To the reader: each result here is what a machine-learned model estimates the named functional would give, not a calculation or measurement. Some random noise has been added.

ML-HSE06 binding energy (cost of moving the two defects far apart, all species neutral) for a complex of Zn at an interstitial site and an interstitial Zn atom at nearest-neighbour separation in SiGe, ordered as zinc blende (the real alloy is random): 1.4 eV.
The ML-HSE06 number for the trap binding energy (last interstitial only, all species neutral, positive if trapped) of an interstitial Zr atom held at a single Sn3V defect in Ge (Fd-3m) is 2.0 eV.
For a system consisting of Ni at an interstitial site trapped by the dopant-decorated vacancy C4V in Si (Fd-3m) (remark: all defects neutral), the ML-HSE06 binding energy of the added interstitial is about 1.29 eV.
At the ML-HSE06 level, the association energy (energy released on pairing, with all species neutral) for the 1NN complex of a vacancy on the Si sublattice with a single Be atom replacing Ge in SiGe is 1.0 eV.
Note on the first-neighbour pair formed by the C_i defect and interstitial Li in germanium (remark: all defects neutral): defect-defect binding energy with ML-HSE06 is 1.05 eV.
In the ML-HSE06 description of a complex of a substitutional B atom and substitutional Hf at nearest-neighbour separation in Ge (Fd-3m), the pair binding strength (energy by which the neutral pair lies below its separate neutral constituents) is 0.7 eV.
Based on ML-HSE06, the association energy (energy released on pairing, with all species neutral) for Mn substituting for Ge as a nearest neighbour of an extra vanadium atom between lattice sites in SiGe (F-43m) is estimated at 2.9 eV.
Within ML-HSE06, the attachment energy (one extra neutral interstitial joining a neutral cluster, positive if bound) for the complex formed when one Au atom in an interstitial position joins the Sn2V complex in Si (Fd-3m) comes to 4.2 eV.
ML-HSE06 association energy (energy released on pairing, with all species neutral) for the first-neighbour pair formed by a single vanadium interstitial and P at a site normally held by Ge in SiGe, ordered as zinc blende (the real alloy is random): 0.4 eV.
